Surrogate-model predictions

## ZrNi₃(101̄0) covered by NbAs(001)
ML-estimated r2SCAN+rVV10 results
ideal work of separation (W_sep): 4.82 J m-2

## Hf₂S(0001) covered by YSi(010)
ML-estimated r2SCAN+rVV10 results
ideal work of separation (W_sep): 2.42 J m-2

## La₂O₂Se(0001) covered by Ag(100)
ML-estimated r2SCAN+rVV10 results
remark: this method failed a lab check: work of separation
ideal work of separation (W_sep): 0.73 J m-2

## Pm-3m YAg(111) on I4/mmm ZrH2(101)
ML-estimated r2SCAN+rVV10 results
ideal work of separation (W_sep): 1.75 J m-2

## Ba₃V₂O₈(0001) covered by rhombohedral Ga₂O₃(0001)
ML-estimated r2SCAN+rVV10 results
ideal work of separation (W_sep): 1.37 J m-2

## BaMoO₃(111) covered by β-W(110)
ML-estimated r2SCAN+rVV10 results
ideal work of separation (W_sep): 3.62 J m-2

## P4/mmm CoPt(101) on P-421m BaS3(101)
ML-estimated r2SCAN+rVV10 results
remark: this method failed a lab check: work of separation
ideal work of separation (W_sep): 1.4 J m-2

## Pm-3m LuPd(100) on Fm-3m NaF(100)
ML-estimated r2SCAN+rVV10 results
remark: this method failed a lab check: work of separation
ideal work of separation (W_sep): 0.43 J m-2

## tetragonal GeO₂(110) covered by BaZrO₃(100)
ML-estimated r2SCAN+rVV10 results
ideal work of separation (W_sep): 1.05 J m-2

## Pnnm OsSb2(010) on Cc Cu2GeS3(010)
ML-estimated r2SCAN+rVV10 results
ideal work of separation (W_sep): 1.31 J m-2

## ZrSi₂(021) covered by ZrRu(100)
ML-estimated r2SCAN+rVV10 results
ideal work of separation (W_sep): 4.25 J m-2

## VH₂(111) covered by FeNi₃(111)
ML-estimated r2SCAN+rVV10 results
ideal work of separation (W_sep): 3.62 J m-2

## AgGaS₂(101) covered by cubic CdSe(110)
ML-estimated r2SCAN+rVV10 results
ideal work of separation (W_sep): 0.66 J m-2

## MgB₉N(0001) covered by LiPd(101̄1)
ML-estimated r2SCAN+rVV10 results
remark: this method failed a lab check: work of separation
ideal work of separation (W_sep): 2.91 J m-2

## WSi₂(101) covered by WB(001)
ML-estimated r2SCAN+rVV10 results
ideal work of separation (W_sep): 3.43 J m-2

## Sr₃GaN₃(0001) covered by AgScSe₂(0001)
ML-estimated r2SCAN+rVV10 results
ideal work of separation (W_sep): 1.46 J m-2

## Fm-3m TiN(100) on Cmcm Zr3AlN(010)
ML-estimated r2SCAN+rVV10 results
ideal work of separation (W_sep): 2.34 J m-2

## VTc(111) covered by CuAl₂(110)
ML-estimated r2SCAN+rVV10 results
ideal work of separation (W_sep): 4.53 J m-2

## Ag(110) covered by CuAl(112̄)
ML-estimated r2SCAN+rVV10 results
ideal work of separation (W_sep): 2.19 J m-2

## P6222 NbSi2(0001) on P3221 SiO2(10-10)
ML-estimated r2SCAN+rVV10 results
remark: this method failed a lab check: work of separation
ideal work of separation (W_sep): 2.48 J m-2

## Ta₃Al₂C(110) covered by FeAl₆(001)
ML-estimated r2SCAN+rVV10 results
ideal work of separation (W_sep): 3.85 J m-2

## Sc₂O₃(110) covered by Rb₃AuO(110)
ML-estimated r2SCAN+rVV10 results
ideal work of separation (W_sep): 0.98 J m-2

## ZnCN₂(100) covered by rhombohedral Ga₂O₃(101̄1)
ML-estimated r2SCAN+rVV10 results
ideal work of separation (W_sep): 0.99 J m-2

## Tl(0001) coating on rock salt-structured TaN(001)
ML-estimated r2SCAN+rVV10 results
remark: this method has passed no lab check, and failed one on pairs that react
separation work: 1.15 J m-2